Estimates, from a fitted model

Columns: ML-estimated bandgap [eV]; ML-estimated enthalpy of formation from the elements [eV/atom]; ML-estimated high-frequency dielectric constant; ML-estimated compression modulus [GPa]
Cs0.3Na0.7K2Sb, 0.99 -0.53 6.1 15.8
KIn(BrO3)4, 4.78 -0.43 3.20 21.4
BaCu2P2O8 (P21/c), 2.64 -2.30 3.00 57
Cs3Ge2Br7, 2.61 -1.37 4.25 11.9
Bi0.4Dy0.6VO4, 2.70 -2.66 4.67 121
K0.9Na0.1AsSe2, 1.89 -0.66 5.9 16.2
Al1.11Ga0.89O3, 6.44 -2.94 3.29 224
Ga2Se0.15S2.85, 2.97 -1.00 5.4 45.7
BiSb2O4Br (P21/c), 2.57 -1.33 5.5 36.2
Er0.8Eu0.2NbO4, 4.45 -3.44 4.46 174
Mn2Nb2PbO9, 1.82 -2.39 6.0 119
Ba2ZnCu2(SeO)2, 2.17 -1.65 6.3 67
Li1.5Ag0.5Se, 2.66 -1.10 4.92 39.2
Li0.75K0.25Br, 7.10 -1.89 2.75 20.3
CuDyCl4, 3.76 -1.95 3.39 29.5
Bi3B0.2Y0.8TeO9, 2.87 -1.72 5.1 81
Ba3As2 (Ia-3), 0.88 -1.22 9.1 32.8
InCuTe0.11Se1.89, 0.97 -0.51 8.1 55
Bi2Se4Cu, 0.36 -0.32 16.5 44.0
Ba0.04Cu0.96Gd2O4, 1.54 -2.97 5.8 142
Sb0.85Bi0.15SeI, 1.49 -0.29 10.7 21.6
Al0.9Ga0.1As0.44Sb0.56, 1.53 -0.39 9.6 65
Na2FeCl5, 2.27 -1.57 3.09 18.7
MnSe2P2O10, 4.21 -1.81 3.15 54
Li6HgTe4, 1.83 -0.96 5.9 27.2
SrZn1.8Ga0.2N2, 1.74 -0.54 6.2 114
Sn0.95Zr0.05O2, 3.98 -2.07 4.01 209
Ga2SnS5, 2.48 -0.78 5.7 32.0
Ni2V2S7, 0.28 -0.73 12.8 60
BaHfSe3 (P31c), 1.37 -1.88 8.4 61
Sr2B5BrO9, 6.15 -2.87 2.78 70
Mo1.03W1.03S3, 1.53 -0.84 12.6 78